Surrogate-model predictions for real and hypothetical materials:

AsNi3O8Re (space group C2/m)
functional: ML-r2SCAN+U and HSE06
static dielectric constant: 8

cubic sodium(100)/cubic Cu15Si4(110) junction
functional: ML-r2SCAN+rVV10
remark: this method failed a lab check
work of separation W_sep: 1.4 J/m2

LaZn/AlGaAs2(001) interface
functional: ML-r2SCAN with HSE06 band edges
remark: this method failed a lab check
φBn: 0.5 eV

C2Hf2V (space group C2/c)
functional: ML-r²SCAN
estimated VBM–CBM gap: 0.0 eV

Cs2KO4Ru (space group I-4)
functional: ML-r²SCAN
modulus of elasticity in shear: 12 GPa

a-BaTeSeS (atomic ratio Ba:Te:Se:S = 24:51:5:20)
functional: ML-r²SCAN
remark: a learned potential made the glass
static relative permittivity εr: 23

(103) CdCrLa2O6 surface (space group P-1)
functional: ML-RPBE
E_ads of CH3 (RPBE): 0.6 eV

As2Ni2Zn (space group C2/m)
functional: ML-r²SCAN
bulk modulus B0: 117 GPa